Estimates for ideal, clean interfaces

crystal  method  remark  W_sep [J/m2]
AgMg (110) in contact with ZnF2 (110)  estimated r2SCAN+rVV10  this method failed a lab check: a work of adhesion's change between two substrates  1.05
Gd2BiO2 (001) [I4/mmm] on top of TiAl3 (001) [I4/mmm]  estimated r2SCAN+rVV10  -  3.06
Pm-3m CsPbCl3(110) on Pnma LaScO3(001)  estimated r2SCAN+rVV10  -  0.93
MoP (10-11) [P-6m2] on top of LaRu2 (111) [Fd-3m]  estimated r2SCAN+rVV10  -  2.79
NbRh3 (100) [Pm-3m] on top of Sr2Sn (001) [Pnma]  estimated r2SCAN+rVV10  this method failed a lab check: work of separation  2.49
WSi2 (110) [I4/mmm] on top of LuMg (100) [Pm-3m]  estimated r2SCAN+rVV10  -  3.3
Fm-3m Ag(110) on I4/mcm Ta2Si(112)  estimated r2SCAN+rVV10  -  2.61
RuTe2 (111) [Pa-3] on top of RbHoS2 (10-14) [R-3m]  estimated r2SCAN+rVV10  -  0.47
Rh (111) [Fm-3m] on top of TiB (101) [Pnma]  estimated r2SCAN+rVV10  -  5.59
ScSe (100) [Fm-3m] on top of LaSF (001) [P4/nmm]  estimated r2SCAN+rVV10  this method failed a lab check: work of separation  1.6
RuAl (110) in contact with NbC (001)  estimated r2SCAN+rVV10  this method has passed no lab check, and failed one on pairs that react  2.98
CoAl (100) [Pm-3m] on top of YPd3 (100) [Pm-3m]  estimated r2SCAN+rVV10  -  5.14